ML estimates for real and hypothetical materials (not simulated directly):

Si₆H₄BF₃O₂ (No. 2) was studied in ML-r2SCAN+rVV10, where its κph,min equals 0.827 W/m·K.

Rb₉Zr₂Mo₄I₉Cl₁₈ (No. 194) was studied in ML-r2SCAN+rVV10, where its bulk modulus equals 15 GPa.

Within ML-r2SCAN + SOC, CSnBr₆ (No. 12) is found to have a spin-splitting parameter α of the valence band of 0.0000 eV Å.

Within ML-r2SCAN+rVV10 and r2SCAN, CaAs₂S₄ (No. 5) is found to have an integrated IR intensity (strongest peak) of 483 km/mol.

B2 DyMg was studied in ML-r2SCAN, where its Young's modulus E equals 60 GPa.

the potassium sodium platinum oxide KNaPtO₃ (No. 164) was studied in ML-r2SCAN, where its hole effective mass along [001] equals 4.0 m_0.

Within ML-r2SCAN+rVV10, Cs3K3SrI8 (R-3m) is found to have a largest phonon frequency in the Brillouin zone of 144 cm⁻¹.

Within ML-r2SCAN, SrZnCdGe₂P₆ (No. 4) is found to have a largest energy harvesting figure of merit e31,f²/ε of 0.32 GPa.